Surrogate-model predictions

With ML-estimated r2SCAN+rVV10, we obtain for a monoclinic YTaO4(001)/hexagonal YCuO2(10-10) stack a work of separation of 1.2 J/m². With ML-estimated r2SCAN+rVV10, we obtain for Fm-3m Ir(111) on I-42d CuInSe2(101) (remark: this method failed a lab check: work of separation) a work of separation of 1.9 J/m². Calculations on Fm-3m LaSb(100) on P63/mmc Hf(10-10) with ML-estimated r2SCAN+rVV10 yield a work of separation of 2 J/m². With ML-estimated r2SCAN+rVV10, we obtain for a cubic NbC(100)/monoclinic MnPS3(001) stack (remark: this method failed a lab check: work of separation) a work of separation of 0.7 J/m². With ML-estimated r2SCAN+rVV10, we obtain for a tetragonal Pt3Ge(101)/rhombohedral Ti5Al2C3(0001) stack a work of separation of 5.1 J/m². Calculations on a hexagonal Ru(0001)/L12 NbIr3(100) stack with ML-estimated r2SCAN+rVV10 yield a work of separation of 5.7 J/m². Calculations on a fcc Al(111)/tetragonal CrO2(101) stack with ML-estimated r2SCAN+rVV10 yield a work of separation of 2.7 J/m². Calculations on a hexagonal Ru(0001)/tetragonal Dy2O2Te(101) stack with ML-estimated r2SCAN+rVV10 (remark: this method failed a lab check: work of separation) yield a work of separation of 1.7 J/m². Calculations on Pnma Sb2Se3(101) on P4/nmm AgLaOS(001) with ML-estimated r2SCAN+rVV10 yield a work of separation of 0.7 J/m². Calculations on a rhombohedral CuRhO2(10-11)/orthorhombic CuSbS2(001) stack with ML-estimated r2SCAN+rVV10 yield a work of separation of 1.2 J/m². With ML-estimated r2SCAN+rVV10, we obtain for a hexagonal MoN(10-10)/tetragonal BaNb4O6(001) stack a work of separation of 2 J/m². Calculations on Fm-3m Li2S(111) on Pnma YCuS2(001) with ML-estimated r2SCAN+rVV10 yield a work of separation of 0.5 J/m². With ML-estimated r2SCAN+rVV10, we obtain for a tetragonal Y2BiO2(103)/tetragonal ZrSiS(001) stack a work of separation of 0.8 J/m². Calculations on an α-MoGe2(100)/orthorhombic Y4C5(010) stack with ML-estimated r2SCAN+rVV10 yield a work of separation of 2.2 J/m². With ML-estimated r2SCAN+rVV10, we obtain for an A15 Cr3Si(100)/tetragonal Ti4O5(100) stack a work of separation of 3.2 J/m². With ML-estimated r2SCAN+rVV10, we obtain for a hexagonal PtSn(10-11)/tetragonal Ti4O5(101) stack a work of separation of 3.3 J/m². With ML-estimated r2SCAN+rVV10, we obtain for an orthorhombic Pd3B(010)/perovskite YScO3(110) stack (remark: this method failed a lab check: work of separation) a work of separation of 1.5 J/m². Calculations on a hexagonal TaB2(0001)/rhombohedral RbLaSe2(0001) stack with ML-estimated r2SCAN+rVV10 (remark: this method failed a lab check: work of separation) yield a work of separation of 0.5 J/m². With ML-estimated r2SCAN+rVV10, we obtain for a B2 YAg(110)/cubic Cu3Au(111) stack a work of separation of 2.7 J/m². With ML-estimated r2SCAN+rVV10, we obtain for a trigonal Ta2C(0001)/cubic PbSe(110) stack (remark: this method failed a lab check: work of separation) a work of separation of 2.4 J/m². With ML-estimated r2SCAN+rVV10, we obtain for an α2-Ti3Al(10-10)/fcc Cu(110) stack a work of separation of 3.5 J/m². Calculations on a L12 VRh3(100)/tetragonal Cu2ZnGeSe4(001) stack with ML-estimated r2SCAN+rVV10 (remark: this method failed a lab check: work of separation) yield a work of separation of 2.5 J/m². Calculations on a rhombohedral Ti2O3(01-12)/tetragonal TiAl3(112) stack with ML-estimated r2SCAN+rVV10 yield a work of separation of 2.2 J/m². With ML-estimated r2SCAN+rVV10, we obtain for a tetragonal MoSi2(101)/orthorhombic FeAl6(001) stack a work of separation of 3 J/m². With ML-estimated r2SCAN+rVV10, we obtain for a cubic FeRh(100)/tetragonal Cu2WS4(001) stack (remark: this method failed a lab check: work of separation) a work of separation of 1.7 J/m². With ML-estimated r2SCAN+rVV10, we obtain for P63/mmc Zr(10-10) on P3221 SiO2(01-11) (remark: this method failed a lab check: work of separation) a work of separation of 2.6 J/m². With ML-estimated r2SCAN+rVV10, we obtain for a cubic TmAu(110)/tetragonal RbAlF4(001) stack (remark: this method failed a lab check: work of separation) a work of separation of 0.3 J/m². Calculations on a cubic RhSi(111)/fluorite-type NiSi2(111) stack with ML-estimated r2SCAN+rVV10 yield a work of separation of 3.6 J/m². With ML-estimated r2SCAN+rVV10, we obtain for a β-Ta2N(0001)/rhombohedral TlBiTe2(0001) stack (remark: this method failed a lab check: work of separation) a work of separation of 1.7 J/m². Calculations on P6/mmm TiB2(0001) on Fm-3m Ir(111) with ML-estimated r2SCAN+rVV10 yield a work of separation of 6.6 J/m². Calculations on a fcc Cu(111)/orthorhombic YGe(010) stack with ML-estimated r2SCAN+rVV10 yield a work of separation of 2.6 J/m². With ML-estimated r2SCAN+rVV10, we obtain for a proustite Ag3AsS3(11-20)/tetragonal Cu2ZnSiTe4(001) stack a work of separation of 0.7 J/m².